## BL ScBr3
ML-r²SCAN+rVV10 results
remark: this method failed a lab check
ideal work of separation: 0.179 J/m2